These calculated values have been blurred a little, so none is exact

approximate HSE06 run on monoclinic HfO2, nearest-neighbour pair of Ti at a site normally held by Hf and substitutional In on the Hf site finished: transition level above valence band (-2/-3) = 5.25 eV
approximate HSE06 run on beta-Ga2O3, interstitial gallium beside magnesium on the gallium site finished: transition level for +2/0 relative to the VBM = 4.13 eV
approximate HSE06 run on wurtzite GaN (space group P63mc), C at a Ga site beside substitutional Al on the Ga sublattice finished: binding energy, neutral complex from neutral partners = -0.44 eV
approximate HSE06 run on α-Al2O3, first-neighbour pair formed by one La atom in place of a host Al atom and the Zr_Al substitutional defect finished: binding energy (positive if they attract) (La_Al(+2) + Zr_Al(+1) → La_Al–Zr_Al(+3)) = -0.32 eV
approximate HSE06 run on cubic Y2O3, Ge on Y's site next to Zr on Y's site finished: -1/-2 level relative to the VBM = 5.36 eV
approximate r2SCAN run on α-quartz SiO2, He_int(0) finished: activation energy for migration (along [0 0 1]) = 0.59 eV
approximate HSE06 run on diamond cubic Si, Sb_Si substitution beside Sb replacing a Si atom finished: complex binding energy for total charge +2 = -0.43 eV
approximate HSE06 run on monoclinic ZrO2, 1NN complex of C at a site normally held by O with the O monovacancy finished: transition level above valence band (-1/-2) = 4.89 eV
approximate HSE06 run on wurtzite AlN, nearest-neighbour pair of a single N vacancy and the S_N substitutional defect finished: transition level above valence band (+3/+2) = 0.19 eV
approximate HSE06 run on zinc-blende SiGe (space group F-43m), nearest-neighbor pair of antimony at a silicon site and phosphorus at a silicon site, an ordered alloy finished: transition level for +2/+1 relative to the VBM = 1 eV
approximate r2SCAN run on 4H-SiC, Ga atom at an interstitial site in charge state +3 finished: activation energy for migration (within the (0 0 1) plane) = 1.36 eV